Estimated by a model fitted to DFT

o-HfO2 (Pca21), nearest-neighbour pair of Ag occupying one Hf site and the Mo-on-Hf substitution | ML-HSE06 (remark: shallow levels aren't counted) | position of the -3/-4 level above the VBM 4.98 eV
diamond cubic Si, first-neighbour pair formed by interstitial Mn and the C-on-Si substitution | estimated HSE06 (remark: shallow levels aren't counted) | +2/+1 ionization level above the VBM 0.25 eV
HfZrO4 (Pc), In on the Zr sublattice and substitutional Si on the Hf site on neighbouring sites, an ordered alloy | ML-predicted HSE06 (remark: shallow levels aren't counted) | location of ε(+2/+1) above the valence band edge 0.45 eV
β-Si3N4 (P63/m), nearest-neighbor pair of an extra, interstitial K atom and Ag replacing a Si atom | ML-predicted HSE06 (remark: shallow levels aren't counted) | transition level for -1/-2 relative to the VBM 2.3 eV
4H-SiC, Mg substituting for C directly beside an interstitial Li atom | ML-HSE06 (remark: shallow levels aren't counted) | ε(0/-1) − E_V 1.48 eV
bixbyite In2O3 (Ia-3), first-neighbour pair formed by a single Li atom replacing In and one Mn atom in an interstitial position | estimated HSE06 (remark: shallow levels aren't counted) | transition level above valence band (+1/0) 2.41 eV
wurtzite ZnO, Li_i-Zn_i pair | ML-HSE06 (remark: shallow levels aren't counted) | transition level for +3/+1 relative to the VBM 2.28 eV
zinc-blende InP, 1NN complex of substitutional Sc on the In site with the C-on-P substitution | ML-HSE06 (remark: shallow levels aren't counted) | thermodynamic charge transition level (0/-1) from the valence band 0.03 eV
α-Al2O3, Li on Al's site next to Ta on Al's site | estimated HSE06 (remark: shallow levels aren't counted) | ε(-2/-3) referenced to the valence band edge 8.09 eV
wurtzite GaN (P63mc), O_N substitution paired with interstitial Be | ML-predicted HSE06 (remark: shallow levels aren't counted) | +3/+1 level relative to the VBM 2.56 eV
diamond, Bi on C's site next to interstitial Mn | ML-HSE06 (remark: shallow levels aren't counted) | +1/0 ionization level above the VBM 3.06 eV
monoclinic ZrO2, V_Zr-C_i complex | ML-predicted HSE06 (remark: shallow levels aren't counted) | -3/-4 thermodynamic level (from VBM) 4.51 eV
anatase TiO2, carbon in place of one oxygen atom paired with a vacancy on the oxygen site | estimated HSE06 (remark: shallow levels aren't counted) | E(+6/+3) − E_VBM 2.97 eV
rhombohedral perovskite LaAlO3, Si_La-C_i complex | ML-predicted HSE06 (remark: shallow levels aren't counted) | (+5/+3) level measured from the valence band maximum 2 eV
α-quartz GeO2 (P3121), substitutional C on the O site in the first coordination shell of the C_O substitutional defect | surrogate HSE06 (remark: shallow levels aren't counted) | +1/0 ionization level above the VBM 2.82 eV
α-quartz SiO2, nearest-neighbour pair of a single Re atom replacing Si and Hf at a site normally held by Si | estimated HSE06 (remark: shallow levels aren't counted) | ε(0/-1) above the valence band maximum 5.95 eV
zinc-blende GaAs (F-43m), Cl_As substitution paired with substitutional scandium on the gallium sublattice | surrogate HSE06 (remark: shallow levels aren't counted) | location of ε(+2/0) above the valence band edge 0.92 eV
zinc-blende GaSb, Ba in place of one Ga atom paired with a missing Sb atom | ML-estimated HSE06 (remark: shallow levels aren't counted) | ε(0/-2) above the valence band maximum 0.6 eV
hexagonal La2O3, Na on La's site next to Sn on La's site | ML-HSE06 (remark: shallow levels aren't counted) | -1/-3 charge-state transition energy above the VBM 3.82 eV
beta-Ga2O3, Na on the Ga sublattice and the Ga vacancy side by side | estimated HSE06 (remark: shallow levels aren't counted) | ε(-1/-3) above the valence band maximum 2.34 eV
α-BeO, F_O-S_O complex | estimated HSE06 (remark: shallow levels aren't counted) | (+2/+1) level measured from the valence band maximum 0.79 eV
HfSiO4 (I41/amd), substitutional C on the O site paired with one H atom in an interstitial position at nearest-neighbour distance | estimated HSE06 (remark: shallow levels aren't counted) | transition level for +7/+5 relative to the VBM 1.13 eV
rutile SnO2 (P42/mnm), complex of F at an O site and a Cr atom at an interstitial site | estimated HSE06 (remark: shallow levels aren't counted) | transition level above valence band (+4/+3) 1.13 eV
h-BN, Si_B-Na_i complex | ML-estimated HSE06 (remark: shallow levels aren't counted) | transition level above valence band (+2/+1) 2.26 eV